Surrogate-model predictions

Calculations on tetragonal ZrO2(100) on top of c-BN(110) with estimated r2SCAN+rVV10 yield a work of separation of 2.4 J/m².
With estimated r2SCAN+rVV10, we obtain for KTaO3(110) on top of SrSnO3(001) a work of separation of 3.02 J/m².